Approximate values from a learned model for known or invented materials (not first-principles results)

With ML-r2SCAN+D3, we obtain for a-Ge$_{0.17}$Si$_{0.13}$As$_{0.7}$ (remark: a learned potential made the glass) a form. energy of -0.09 eV per atom.